Approximate values: calculated results with some random noise added.

We consider C at the O position next to H in an interstitial position (C(O)–Hᵢ) in baddeleyite (ZrO₂) (remark: C_O–H_i(+7) may not be converged; C_O(+6) may not be converged), for which the approximate PBE0 binding energy (positive if they attract) (C_O(+6) + H_i(+1) → C_O–H_i(+7)) is -0.66 eV.
When a substitutional Sn impurity next to a C self-interstitial (Sn(C)–Cᵢ) in C (Fd-3m) (remark: Sn_C–C_i(+1) may not be converged) is treated with approximate DFT-r2SCAN, the binding energy (positive if they attract) (Sn_C(0) + C_i(+1) → Sn_C–C_i(+1)) is 2.46 eV.
The binding energy (positive if they attract) (C_O(+6) + S_O(0) → C_O–S_O(+6)) that approximate PBE0 assigns to C at the O position next to S at the O position (CO–SO) in monoclinic HfO₂ (P2₁/c) (remark: C_O–S_O(+6) may not be converged; the host may rearrange around C_O(+6); C_O(+6) may not be converged; a level of C_O–S_O may be missing) is about 1.81 eV.
For a system consisting of N at the O position next to H in an interstitial position (N(O)–Hᵢ) in rhombohedral LaAlO₃ (R-3c), the approximate DFT-r2SCAN binding energy (positive if they attract) (N_O(-1) + H_i(+1) → N_O–H_i(0)) is 1.41 eV.
Checked the approximate DFT-HSE06 binding energy (positive if they attract) (Cl_O(+1) + Cl_O(+1) → Cl_O–Cl_O(+2)) for Cl on O's site next to Cl on O's site in Cu2O (Pn-3m) and got about -0.2 eV.
The entry for N at the C position next to P at the Si position (NC–PSi) in 4H-SiC records the approximate DFT-r2SCAN binding energy (positive if they attract) (N_C(+1) + P_Si(+1) → N_C–P_Si(+2)) as -1.07 eV.
With the approximate DFT-HSE06 functional, the binding energy (positive if they attract) (Hf_Al(+1) + N_O(+4) → Hf_Al–N_O(+5)) for Hf at the Al position next to N at the O position (HfAl–NO) in rhombohedral LaAlO₃ (R-3c) (remark: Hf_Al–N_O(+5) is lower with its parts further apart; Hf_Al–N_O(+5) may not be converged) works out to -0.43 eV.
The value we adopt for the approximate PBE0 binding energy (positive if they attract) (Hf_Zr(0) + Hf_Zr(0) → Hf_Zr–Hf_Zr(0)) of Hf at the Zr position next to Hf at the Zr position (HfZr–HfZr) in monoclinic ZrO₂ is about 0.06 eV.
